{"formula": "TeBiTaOx glass (Te:Bi:Ta = 48:47:5)", "xc": "ML-DFT-r2SCAN", "remark": "a learned potential made the glass", "static dielectric constant": 26.1}
{"formula": "Si-Ca-B-O-N glass (cation ratio Si:Ca:B = 50:29:21, N/(N+O) = 0.42)", "xc": "ML-DFT-r2SCAN", "remark": "a learned potential made the glass", "static dielectric constant": 8.5}
{"formula": "amorphous Hf55Co25Mo20 oxide", "xc": "ML-DFT-r2SCAN", "remark": "a learned potential made the glass", "static dielectric constant": 16.9}
{"formula": "TaBaBiOx glass (Ta:Ba:Bi = 49:33:18)", "xc": "ML-DFT-r2SCAN", "remark": "a learned potential made the glass", "static dielectric constant": 16.2}
{"formula": "amorphous Zr17Se65Te18", "xc": "ML-DFT-r2SCAN", "remark": "a learned potential made the glass", "static dielectric constant": 18.4}
{"formula": "Ge–Si–Se glass (26 at.% Ge, 19 at.% Si and 55 at.% Se)", "xc": "ML-DFT-r2SCAN", "remark": "a learned potential made the glass", "static dielectric constant": 11.6}
{"formula": "yttrium scandium oxide glass (Y0.9Sc0.1O1.5)", "xc": "ML-DFT-r2SCAN", "remark": "a learned potential made the glass", "static dielectric constant": 18.3}
{"formula": "AlZrPSrOx glass (Al:Zr:P:Sr = 57:19:13:11)", "xc": "ML-DFT-r2SCAN", "remark": "a learned potential made the glass", "static dielectric constant": 10.1}